# Surrogate-model predictions for materials that may not exist

NiCu4Ge (space group P4/nmm), (001) surface by ML-RPBE -> adsorption energy of N by RPBE 1.15 eV
MgGeO$_{3}$ (magnesium metagermanate) (space group R-3), Ga$_\text{Ge}$ center, in the growth that favours it most by ML-r2SCAN with HSE06 band edges (remark: further charges may be stable) -> formation energy with Fermi level in mid gap 0.57 eV
Gd2O2S (space group P-3m1) by ML-DFT-r2SCAN -> mean electron effective mass 0.96 electron masses
silver beryllium tin telluride Ag$_{2}$BeSnTe$_{4}$ (space group I-4) by ML-r2SCAN+rVV10 -> mean lattice thermal conductivity with one isotope of each element at 300 K by the Boltzmann equation in r2SCAN 1.64 W/(m K)
CdS (cadmium(II) sulfide) (space group F-43m), Dy$_\text{Cd}$ center by ML-r2SCAN with HSE06 band edges (remark: further charges may be stable; 4f levels left out) -> transition level above valence band (+1/0) 2.07 eV
SrTiO$_{3}$/PbHfO$_{3}$ heterojunction, pseudomorphic on KTaO$_{3}$(001) by an ML model of a dielectric-dependent hybrid+SOC (remark: this method failed a lab check) -> electron barrier from the first layer into the second 0.15 eV
Pr5Si3Sn (space group P63/mmc) by ML-DFT-r2SCAN -> bulk modulus 59 GPa
Pt2Ge on 4H-SiC(0001) by ML-DFT-r2SCAN -> interface energy 0.61 J/m²
NaF(100) (Fm-3m)/LaSF(001) (P4/nmm) heterostructure, coincidence cell 3 by ML-r2SCAN+rVV10 with HSE06 band edges -> valence offset (film less substrate) -2.47 eV
TiSn3Ge8Te12 (space group Cm), Te vacancy, in the growth that favours it most by ML-r2SCAN+rVV10 with HSE06 band edges (remark: further charges may be stable) -> formation energy with Fermi level in mid gap 1.92 eV
Ba$_{2}$NF(10-14) (R-3m)/Ta$_{2}$GaC(0001) (P6$_{3}$/mmc) interface by ML-r2SCAN+rVV10 (remark: this method failed a lab check) -> work of separation 1.95 J/m²
Hg$_{0.625}$Zn$_{0.375}$Te/Hg$_{0.5625}$Cd$_{0.4375}$Te heterojunction, pseudomorphic on InSb(110) by ML-HSE06+SOC (remark: this method failed a lab check) -> hole barrier from the first layer into the second 0.07 eV
MgCdGe2As4 (space group I-4), interstitial Mn by an ML model of the study of a defect (r2SCAN+rVV10, against HSE06's band edges) (remark: further charges may be stable) -> defect's formation energy in mid-gap, under the growth that favours it 1.62 eV
gold aluminum germanide AuAl$_{3}$Ge$_{2}$ (space group Pbcn), (110)-oriented surface by ML-DFT-r2SCAN -> work function 4.44 eV
Al$_{3}$GaSi$_{3}$Pt$_{6}$Rh$_{2}$ (space group P1) by ML-DFT-r2SCAN -> shear modulus 75 GPa
yttrium osmium aluminum germanide Y$_{3}$OsAl$_{3}$Ge$_{2}$ (space group P-62m) by ML-DFT-r2SCAN -> shear modulus 73 GPa
In$_{5}$MgLa$_{3}$TeO$_{16}$ (space group C2) by ML-r2SCANh -> electronic permittivity 3.81
a-Sn$_{0.84}$Zn$_{0.16}$O$_{1.84}$ by ML-r2SCAN+rVV10 (remark: a learned potential made the glass) -> density 6.48 g/cm³
Ba2AlSiNiMo (space group P-3m1) by ML-DFT-PBEsol -> bulk modulus 31.0 GPa
yttrium silver hafnium selenide Y$_{3}$Ag$_{3}$HfSe$_{8}$ (space group R-3m) by ML-DFT-r2SCAN -> electronic permittivity 7.76
RbCaF$_{3}$(100) (Pm-3m)/In$_{2}$S$_{3}$(001) (I4$_{1}$/amd) heterostructure by ML-r2SCAN+rVV10 with HSE06 band edges -> valence offset (film less substrate) -3.63 eV
a-Y$_{0.87}$Sc$_{0.09}$Zr$_{0.04}$O$_{1.52}$ by ML-r2SCAN+rVV10 (remark: a learned potential made the glass) -> Young's modulus 115 GPa
Sb(0001) on LaScO3(010) (orthorhombic perovskite structure) by ML-r2SCAN+rVV10 with HSE06 band edges -> electron barrier 2.94 eV
lithium calcium manganese fluoride LiCaMnF$_{6}$ (space group C2/c), (010)-oriented surface, from the bulk band edges by ML-r2SCAN+U -> ionization potential 6.92 eV
Ta$_{2}$C(01-11) (P-3m1)/SrGd$_{2}$O$_{4}$(001) (Pnma) interface, coincidence cell 2 by ML-r2SCAN+rVV10 (remark: this method failed a lab check) -> work of separation 1.69 J/m²
Sr$_{3}$CoC$_{3}$N$_{3}$ (space group P6$_{3}$/m), Si$_\text{N}$ center by ML-r2SCAN with HSE06 band edges (remark: further charges may be stable) -> transition level above valence band (0/-1) 0.72 eV
C$_{15}$H$_{12}$N$_{2}$Te$_{6}$ (space group P-1) by ML-r2SCAN+rVV10 -> estimated band gap 0.76 eV
indium cadmium sulfide InCd$_{3}$S$_{6}$ (space group R-3) by ML-DFT-r2SCAN -> plasma frequency 1.81 eV
iron silicide Fe$_{2}$Si$_{3}$ (space group P-4c2) by ML-DFT-r2SCAN -> mean lattice thermal conductivity with one isotope of each element at 300 K by the Boltzmann equation in r2SCAN 9.7 W/(m K)
C10H8N6 (space group P21/c), (001) surface by ML-DFT-r2SCAN -> ionization potential 6.00 eV
CsBiMo$_{2}$O$_{8}$ (cesium bismuth double molybdate) (space group P-3) by ML-DFT-r2SCAN -> hole mass 4.7 m_e
Hf(0001) (P6$_{3}$/mmc)/TbN(100) (Fm-3m) interface by ML-r2SCAN+rVV10 with HSE06 band edges (remark: this method failed a lab check; 4f levels left out) -> electron barrier -0.34 eV